# Values estimated by a neural network for possibly hypothetical materials (not simulated directly)

When La3(BO3)S3 (P-1) is calculated with ML-r2SCAN shifted to the HSE06 gap, the Δn(589 nm) is 0.060. We ran ML-r2SCAN+rVV10 shifted to the HSE06 gap on triclinic Dy8H8BrN3O2S (P-1) and found that its Δn(589 nm) is 0.046. When trigonal HfGeSiO6 (P312) is calculated with ML-r2SCAN shifted to the HSE06 gap, the Δn(589 nm) is 0.032. When monoclinic Fr2Ag2ThTe4 (P21/m) is calculated with ML-r2SCAN+rVV10 shifted to the HSE06 gap, the Δn(589 nm) is 0.29. We ran ML-r2SCAN+rVV10 shifted to the HSE06 gap on CsRbWS4 (P21/m) and found that its Δn(589 nm) is 0.045. When Sr7YAgTe2Se10 (P-42m) is calculated with ML-r2SCAN+rVV10 shifted to the HSE06 gap, the Δn(589 nm) is 0.66. We ran ML-r2SCAN shifted to the HSE06 gap + SOC on orthorhombic SrBi3CuSe6 (Pmc21) and found that its Δn(589 nm) is 0.47. When Si10H9ClN4S (P-1) is calculated with ML-r2SCAN+rVV10 shifted to the HSE06 gap, the Δn(589 nm) is 0.232. When K3ZnCd2F9 (P-3m1) is calculated with ML-r2SCAN shifted to the HSE06 gap, the Δn(589 nm) is 0.0013. We ran ML-r2SCAN+U shifted to the HSE06 gap on trigonal Ti2VO6 (P-31m) and found that its Δn(589 nm) is 0.137. When orthorhombic C11H10I4O (Aea2) is calculated with ML-r2SCAN+rVV10 shifted to the HSE06 gap, the Δn(589 nm) is 0.51. When S10H6I2 (Cc) is calculated with ML-r2SCAN+rVV10 shifted to the HSE06 gap, the Δn(589 nm) is 0.44. When Te17H13BrO2 (P21) is calculated with ML-r2SCAN+rVV10 shifted to the HSE06 gap, the Δn(589 nm) is 0.87. When orthorhombic NaNpV2Ag2Pd3O12 (Imma) is calculated with ML-r2SCAN+U shifted to the HSE06 gap, the Δn(589 nm) is 0.244. When CuPuCl4 (P2/m) is calculated with ML-r2SCAN+rVV10 shifted to the HSE06 gap, the Δn(589 nm) is 0.30. We ran ML-r2SCAN+rVV10 shifted to the HSE06 gap on monoclinic Tl3TiCl7 (Cm) and found that its Δn(589 nm) is 0.109. When Cs4InSn2Bi (C2/c) is calculated with ML-r2SCAN shifted to the HSE06 gap, the Δn(589 nm) is 1.01. We ran an ML model of an independent-particle absorption spectrum (r2SCAN, shifted to HSE06's gap) on triclinic K2Sb4Se7 (P-1) and found that its Δn(589 nm) is 0.91. We ran ML-r2SCAN+rVV10 shifted to the HSE06 gap on orthorhombic Cr2S2BrCl (Pmm2) and found that its Δn(589 nm) is 0.94. When tetragonal Rb2ZrOCl5 (I4mm) is calculated with ML-r2SCAN+rVV10 shifted to the HSE06 gap, the Δn(589 nm) is 0.051. We ran ML-r2SCAN+rVV10 shifted to the HSE06 gap on CaPb2As2 (P63/mmc) and found that its Δn(589 nm) is 0.61. We ran ML-r2SCAN+rVV10 shifted to the HSE06 gap on tetragonal Li5Mg2AlP4 (I-42m) and found that its Δn(589 nm) is 0.035. We ran ML-r2SCAN shifted to the HSE06 gap + SOC on monoclinic Sr2MgBiP7 (C2/m) and found that its Δn(589 nm) is 0.51. When orthorhombic ZnSi2O5 (Cmcm) is calculated with ML-r2SCAN shifted to the HSE06 gap, the Δn(589 nm) is 0.027. We ran ML-r2SCAN shifted to the HSE06 gap on orthorhombic AgC3O4I (Pbca) and found that its Δn(589 nm) is 0.37. We ran ML-r2SCAN+rVV10 shifted to the HSE06 gap on C13H18F3SbO4 (P21) and found that its Δn(589 nm) is 0.101. When monoclinic Cs2BaCdF6 (P21/c) is calculated with ML-r2SCAN shifted to the HSE06 gap, the Δn(589 nm) is 0.0018. When Pb3SnF10 (Cmcm) is calculated with ML-r2SCAN shifted to the HSE06 gap + SOC, the Δn(589 nm) is 0.0188. When orthorhombic Na4BaCl6 (Cmcm) is calculated with ML-r2SCAN+rVV10 shifted to the HSE06 gap, the Δn(589 nm) is 0.0182. When orthorhombic SrGa2Se2Te2 (Cccm) is calculated with ML-r2SCAN shifted to the HSE06 gap + SOC, the Δn(589 nm) is 0.50. We ran ML-r2SCAN+U shifted to the HSE06 gap on monoclinic Ba8Mn9Ge3O32 (C2/m) and found that its Δn(589 nm) is 0.157. When monoclinic CsKGeSe2S (C2/m) is calculated with ML-r2SCAN+rVV10 shifted to the HSE06 gap, the Δn(589 nm) is 0.205.